## interface between a-Al0.7Ti0.3O1.2N0.3 and GaN
ML-r2SCAN with hybrid band edges results
remark: a learned potential made the glass; this method failed a lab check
conduction band offset (barrier for electrons): 1.3 eV

## interface between a-Ga0.5Mg0.5O1.5N0.17 and GaN
ML-r2SCAN with hybrid band edges results
remark: a learned potential made the glass; this method failed a lab check
conduction band offset (barrier for electrons): 0.8 eV

## interface between a-Sn0.6Si0.4O1.4 and Si
ML-r2SCAN with hybrid band edges results
remark: a learned potential made the glass; this method failed a lab check
conduction band offset (barrier for electrons): 0.5 eV

## interface between a-Si0.7Al0.3O1.13N0.48 and 1L-WS2
ML-r2SCAN with hybrid band edges results
remark: a learned potential made the glass; this method failed a lab check
conduction band offset (barrier for electrons): 2.1 eV

## interface between a-Nb0.7Y0.3O2.2 and GaAs
ML-r2SCAN with hybrid band edges results
remark: a learned potential made the glass; this method failed a lab check
conduction band offset (barrier for electrons): 0.9 eV

## amorphous Hf0.9Zr0.1O2 on monolayer MoS2
ML-r2SCAN with hybrid band edges results
remark: a learned potential made the glass; this method failed a lab check
conduction band offset (barrier for electrons): 2.3 eV

## interface between a-Ti0.8Sc0.2O1.9 and 1L-WSe2
ML-r2SCAN with hybrid band edges results
remark: a learned potential made the glass; this method failed a lab check
conduction band offset (barrier for electrons): -0.1 eV

## interface between a-Ac0.6La0.4O1.5 and 3C-SiC
ML-r2SCAN with hybrid band edges results
remark: a learned potential made the glass; this method failed a lab check
conduction band offset (barrier for electrons): 2.6 eV

## amorphous Si0.8Zr0.2O2 on 4H-SiC
ML-r2SCAN with hybrid band edges results
remark: a learned potential made the glass; this method failed a lab check
conduction band offset (barrier for electrons): 2.4 eV

## interface between a-Si0.8Nb0.2O2.1 and GaN
ML-r2SCAN with hybrid band edges results
remark: a learned potential made the glass; this method failed a lab check
conduction band offset (barrier for electrons): 2.3 eV

## interface between a-Hf0.8Si0.2O1.71N0.19 and Si3Ge
ML-r2SCAN with hybrid band edges results
remark: a learned potential made the glass; this method failed a lab check
conduction band offset (barrier for electrons): 1.8 eV

## interface between a-Hf0.9Ho0.1O1.95 and 1L-MoS2
ML-r2SCAN with hybrid band edges results
remark: a learned potential made the glass; this method failed a lab check; 4f levels left out
conduction band offset (barrier for electrons): 2.5 eV

## interface between a-Mg2Ta2O7 and 1L-MoS2
ML-r2SCAN with hybrid band edges results
remark: a learned potential made the glass; this method failed a lab check
conduction band offset (barrier for electrons): 2.2 eV

## amorphous Mg2Sr2O5 on GaAs
ML-r2SCAN with hybrid band edges results
remark: a learned potential made the glass; this method failed a lab check
conduction band offset (barrier for electrons): 1.6 eV

## interface between a-La0.8Y0.2O1.5 and 1L-MoSe2
ML-r2SCAN with hybrid band edges results
remark: a learned potential made the glass; this method failed a lab check
conduction band offset (barrier for electrons): 3.4 eV

## interface between a-GeSnO4 and GaN
ML-r2SCAN with hybrid band edges results
remark: a learned potential made the glass; this method failed a lab check
conduction band offset (barrier for electrons): -0.6 eV